# Machine-learning estimates for possibly hypothetical materials

Calculations on LiAl7O2N6 (Pmc21) (at 300 K) with ML-DFT-r2SCAN yield a lattice component of thermal conductivity (κ_l) of 73 W/m-K.
With ML-r2SCAN+SOC, we obtain for C10H8N2O2S2Sn (P-1, no. 2) a r2SCAN gap with SOC of 2.50 eV.
With ML-DFT-r2SCAN, we obtain for CoMnCr2 (Pmmm, no. 47) a R(550 nm) of 53.0 %.
Calculations on Fm-3m BaF2(111) on P-62m CaAgAs(0001) with ML-r2SCAN+rVV10 yield a potential step due to the interface dipole of -0.60 eV.